Surrogate-model predictions

Q: What does ML-r2SCAN give for Au in interstitial configuration, q = +2 in monoclinic ZrO2?
A: The migration barrier is 3.12 eV.

Q: What does surrogate r2SCAN give for the +3 state of Y in interstitial configuration in GaSb (zinc-blende)?
A: The diffusion barrier is 1.35 eV.

Task: estimate the ML-r2SCAN result for W(Si) diffusing via V(Si) in orthorhombic NiSi.
Answer: long-range migration barrier 1.82 eV

Q: What does ML-r2SCAN give for interstitial S carrying total charge +1 in SiGe, ordered as zinc blende (the real alloy is random)?
A: The activation energy for migration is 1.29 eV.

Task: estimate the ML-predicted HSE06 result for B on the Zn site paired with a Zn vacancy carrying total charge -1 in ZnO in P63mc (wurtzite).
Answer: diffusion barrier 2.09 eV

Q: What does ML-r2SCAN give for Na substituting B and migrating via a B vacancy carrying total charge -5 in BN in F-43m (zinc-blende)?
A: The migration barrier is 3.46 eV.

Task: estimate the ML-predicted r2SCAN result for S in interstitial configuration in the +2 charge state in rhombohedral LiTaO3.
Answer: rate-limiting migration barrier 1.13 eV

Task: estimate the ML-predicted r2SCAN result for the O_Ti-V_Ti pair in Ti (hcp).
Answer: diffusion barrier 1.18 eV

Task: estimate the ML-estimated r2SCAN result for scandium hopping via vacancies in ZnTe in F-43m (zinc-blende, on Zn's site, paired with a vacancy of Zn, charge -1).
Answer: hopping barrier for long-range diffusion 1.35 eV

Task: estimate the surrogate r2SCAN result for migration of interstitial selenium in BeO in P63mc (wurtzite, charge 0).
Answer: migration enthalpy 1.46 eV

Q: What does ML-predicted r2SCAN give for vacancy-mediated K diffusion in TaN in P-6m2 (WC-type, on Ta's site, paired with a vacancy of Ta)?
A: The hopping barrier for long-range diffusion is 3.85 eV.

Task: estimate the ML-r2SCAN result for diffusing Ge interstitials with charge 0 in In2O3 in Ia-3 (bixbyite).
Answer: migration barrier 1.06 eV

Q: What does ML-r2SCAN give for vacancy-mediated Nb_Si (V_Si partner) in charge state 0 in SiC in P63mc (4H)?
A: The hopping barrier for long-range diffusion is 4.88 eV.

Task: estimate the surrogate r2SCAN result for La_i in the +3 charge state in zinc-blende ZnSe.
Answer: activation energy for migration 1.43 eV

Q: What does ML-estimated r2SCAN give for Ni on interstitial sites, q = +2 in WSe2 (bulk 2H)?
A: The kinetic barrier to long-range diffusion is 1.17 eV.

Task: estimate the ML-estimated r2SCAN result for the Nb interstitial, q = +2 in Si2N2O (orthorhombic).
Answer: long-range migration barrier 0.87 eV